ML-r²SCAN+U and HSE06 predicts that MnCr₂Fe₂SnF₁₆ (P1̄) has an ionic contribution to the dielectric constant of 5.
ML-r²SCAN predicts that Ba₉LiTm₆GaO₂₀ (Cmc2₁) has an ionic contribution to the dielectric constant of 16.
ML-r²SCAN gives CaZn₃O₄ (Cm) an ionic contribution to the dielectric constant of 5.
ML-r²SCAN and r²SCAN+rVV10 predicts that Cs2TeBr6 (Fm-3m) has an ionic contribution to the dielectric constant of 3.4.
ML-r²SCAN+U and HSE06 predicts that La₂GeRuO₆ (P2₁/c) has an ionic contribution to the dielectric constant of 17.
ML-r²SCAN and r²SCAN+rVV10 gives CsK2Mn3Cu3S6 (Cc) an ionic contribution to the dielectric constant of 4.1.
ML-r²SCAN and HSE06 gives CuMg₃₁O₃₂ (Pm3̄m) an ionic contribution to the dielectric constant of 7.
ML-r²SCAN gives ZnBeS₂ (Pmc2₁) an ionic contribution to the dielectric constant of 2.8.
ML-r²SCAN+U and HSE06 predicts that CaSrMn₂O₆ (P6₃/mmc) has an ionic contribution to the dielectric constant of 25.
ML-r²SCAN gives Ba₂SrGa₆O₁₂ (R3̄c) an ionic contribution to the dielectric constant of 8.
ML-r²SCAN and r²SCAN+rVV10 gives Cs(CH₃)₂(BH₄)₂ (Pbcn) an ionic contribution to the dielectric constant of 1.8.
ML-r²SCAN gives In₂PdO₄ (P4/ncc) an ionic contribution to the dielectric constant of 6.
ML-r²SCAN and r²SCAN+rVV10 gives rubidium hexabromotellurate(IV) (Fm3̄m) an ionic contribution to the dielectric constant of 5.
ML-r²SCAN gives LuGd3Sc4O12 (Pm) an ionic contribution to the dielectric constant of 23.
ML-r²SCAN+U and HSE06 predicts that Sr₄Cr₂O₉ (C2/c) has an ionic contribution to the dielectric constant of 12.
ML-r²SCAN predicts that sodium dititanate (C2/m) has an ionic contribution to the dielectric constant of 11.
ML-r²SCAN and r²SCAN+rVV10 gives RaLa₂ZnTe₅ (I4/mcm) an ionic contribution to the dielectric constant of 13.
ML-r²SCAN and HSE06 gives Dy₅Y₁₁O₂₄ (P1) an ionic contribution to the dielectric constant of 9.
ML-r²SCAN gives dysprosium oxide telluride (I4/mmm) an ionic contribution to the dielectric constant of 17.
ML-r²SCAN predicts that Sr₃AlN₃ (P4/mmm) has an ionic contribution to the dielectric constant of 14.
ML-r²SCAN predicts that Er2Zr2O7 (Pm) has an ionic contribution to the dielectric constant of 25.
ML-r²SCAN gives Al₃TeO₆(BO₃) (P6₃) an ionic contribution to the dielectric constant of 5.
ML-r²SCAN gives LaY₃Lu₄O₁₂ (Pm) an ionic contribution to the dielectric constant of 21.
ML-r²SCAN+U and HSE06 gives Sn₂O₂F₃ (Cc) an ionic contribution to the dielectric constant of 12.